{"formula": "Ca3Sn2Zn", "sg": "Pnma", "xc": "ML-r²SCAN", "ρλ along the worst axis [×10⁻¹⁶ Ω m²]": 145}
{"formula": "Ge3Nb6Sb12Sc8Se10", "sg": "P63/mmc", "xc": "ML-r2SCAN+rVV10", "ρλ along the worst axis [×10⁻¹⁶ Ω m²]": 181}
{"formula": "CaZn2GeSi", "sg": "I-4m2", "xc": "ML-r²SCAN", "ρλ along the worst axis [×10⁻¹⁶ Ω m²]": 101}
{"formula": "Cu3Ir6Y2", "sg": "I4mm", "xc": "ML-r²SCAN", "ρλ along the worst axis [×10⁻¹⁶ Ω m²]": 47}